orthorhombic Ca5In3Ga2Ir5Ru5 (Cmc2_1) / ML-DFT-r2SCAN / intensity reflection coefficient at 650 nm: 58.4 %
tetragonal Ti5Ag (P4/mmm) / ML-DFT-r2SCAN / ε″ (interband, 1 eV): 41.6